Estimated by a model fitted to DFT

Crystal & Method & Remark & Ideal work of separation (W$_{sep}$) [J m⁻²] \\
\hline
I41/amd Sn(101) on Pm-3m ScPd3(110) & surrogate r2SCAN+rVV10 & - & 3.02 \\
I4/mcm BaTe2(100) on R-3c MgCO3(10-14) & surrogate r2SCAN+rVV10 & - & 0.43 \\
NbIr(110) [P4/mmm]/Pb$_2$ZrTiO$_6$(110) [I4mm] [perovskite (100)] interface & surrogate r2SCAN+rVV10 & this method failed a lab check: work of separation & 2.94 \\
YGa$_2$(10-11) [P6/mmm]/Al(111) [Fm-3m] interface & surrogate r2SCAN+rVV10 & - & 1.79 \\
Fe$_3$C(110) [Pnma]/Nb(111) [Im-3m] interface & surrogate r2SCAN+rVV10 & - & 4.59 \\
Co$_2$MnSi(111) [Fm-3m]/RbDyO$_2$(10-11) [R-3m] interface & surrogate r2SCAN+rVV10 & this method failed a lab check: work of separation & 1.15 \\
Nb$_3$Te(111) [Pm-3n]/Ti$_4$O$_5$(101) [I4/m] interface & surrogate r2SCAN+rVV10 & - & 3.38 \\
CoSi$_2$(110) [Fm-3m]/Rb$_3$AuO(110) [Pm-3m] interface & surrogate r2SCAN+rVV10 & this method failed a lab check: work of separation & 0.62 \\
Ni$_3$Sn$_4$(20-1) [C2/m]/W(100) [Im-3m] interface & surrogate r2SCAN+rVV10 & - & 3.95 \\
Al(100) [Fm-3m]/La$_2$BiO$_2$(101) [I4/mmm] interface & surrogate r2SCAN+rVV10 & - & 1.16 \\
Po(100) [Pm-3m]/SrSn(010) [Cmcm] interface & surrogate r2SCAN+rVV10 & - & 1.01 \\
Y$_2$BiO$_2$(001) [I4/mmm]/NbAu$_2$(10-10) [P6/mmm] interface & surrogate r2SCAN+rVV10 & - & 2.98 \\
PrN(100) [Fm-3m]/LaAlO$_3$(01-12) [R-3c] interface & surrogate r2SCAN+rVV10 & - & 1.33 \\
PdCoO$_2$(01-12) [R-3m]/SrMg(110) [Pm-3m] interface & surrogate r2SCAN+rVV10 & - & 2.49 \\
CuAlTe$_2$(110) [I-42d]/CsPbBr$_3$(110) [Pm-3m] interface & surrogate r2SCAN+rVV10 & - & 0.35 \\
Bi$_2$Te$_3$(0001) [R-3m]/NaErS$_2$(0001) [R-3m] interface & surrogate r2SCAN+rVV10 & - & 0.26 \\